Machine-learning estimates, not calculations

{"formula": "monoclinic HfO2", "sg": "P21/c, #14", "case": "complex of N in an interstitial position and a substitutional N impurity at the O site", "xc": "estimated HSE", "remark": "shallow levels aren't counted", "E(+1/0) - E_VBM [eV]": 2.42}